ML estimates for real and hypothetical materials (not first-principles results).

We ran ML-HSE06+SOC on the Si<sub>1−x</sub>Ge<sub>x</sub> (x = 0.375)/Ru<sub>1−x</sub>Ge<sub>x</sub> (x = 0.25) heterojunction, coherently strained to (001)-oriented Si<sub>0.75</sub>Ge<sub>0.25</sub> (remark: this method failed a lab check) and found that its band offset VBM(Si<sub>0.625</sub>Ge<sub>0.375</sub>) − VBM(Ru<sub>0.75</sub>Ge<sub>0.25</sub>) is 0.07 eV.